crystal & space group & theory & interband ε2 (1.5 eV) \\
\hline
Ba4Sn3IrPd8 & I-4 & ML-r2SCAN meta-GGA & 17.7 \\
NiPt2Sn4 & R-3m & ML-r2SCAN meta-GGA & 20.5 \\
Bi2Cu2InO4Se2 & I4/mmm & ML-r2SCAN+rVV10 & 0.97 \\
La$_2$Fe$_4$SnP$_3$ & P$\bar{4}$m2, tetragonal & ML-r2SCAN meta-GGA & 21.6 \\
Sc$_3$Cu$_2$Au$_3$ & P$\bar{6}$2m, hexagonal & ML-r2SCAN meta-GGA & 17.3 \\
LuSc$_7$O$_4$ & R3m, rhombohedral & ML-r2SCAN meta-GGA & 16.4 \\
BaNbAl4Zn2Sn & Pm & ML-r2SCAN meta-GGA & 28.7 \\
Ta$_2$FeNi$_3$ & Pma2, orthorhombic & ML-r2SCAN meta-GGA & 31.3 \\